Machine-learning estimates, not calculations

Formula; Functional; Remark; Work of separation W_sep [J/m2]
Pd(001)/Sr2TiO4(001) stack; ML-estimated r2SCAN+rVV10; this method failed a lab check: a work of adhesion's change between two substrates; 1.2
orthorhombic TiGe2(010)/cubic LiZn(111) junction; ML-estimated r2SCAN+rVV10; -; 1.59
tetragonal Nb4O5(100)/cubic ErAs(100) junction; ML-estimated r2SCAN+rVV10; -; 2.3
hexagonal LaZn5(11-21)/tetragonal Nb3Si2(100) junction; ML-estimated r2SCAN+rVV10; -; 3.34
orthorhombic CdP2(100)/monoclinic Mg3P2O8(011) junction; ML-estimated r2SCAN+rVV10; -; 0.42
cubic Cu3Au(111)/tetragonal CdAs2(100) junction; ML-estimated r2SCAN+rVV10; this method failed a lab check: work of separation; 1.5
tetragonal HfSiS(001)/cubic ScAl3(100) junction; ML-estimated r2SCAN+rVV10; -; 1.14
Fm-3m NdSe(100) on P6/mmm NbAu2(10-10); ML-estimated r2SCAN+rVV10; -; 2.39
hexagonal ZrNi3(0001)/cubic Co(111) junction; ML-estimated r2SCAN+rVV10; -; 4.09
tetragonal BaNb7O9(001)/tetragonal TiSb2(110) junction; ML-estimated r2SCAN+rVV10; -; 1.03
cubic Ni3Si(100)/rhombohedral RbHoO2(0001) junction; ML-estimated r2SCAN+rVV10; this method failed a lab check: work of separation; 0.48
hexagonal Zr2InN(0001)/orthorhombic Ca3GeO(110) junction; ML-estimated r2SCAN+rVV10; this method failed a lab check: work of separation; 1.89
cubic ScB12(110)/rhombohedral Ca2AsI(10-14) junction; ML-estimated r2SCAN+rVV10; this method failed a lab check: work of separation; 1.54
cubic Ni3Si(110)/rhombohedral Al2O3(01-12) junction; ML-estimated r2SCAN+rVV10; this method failed a lab check: work of separation; 1.72
I222 Ag2BaSnS4(001) on P63mc CuI(10-10); ML-estimated r2SCAN+rVV10; -; 0.34
hexagonal TaGe2(10-10)/orthorhombic Ni3B(010) junction; ML-estimated r2SCAN+rVV10; -; 4.35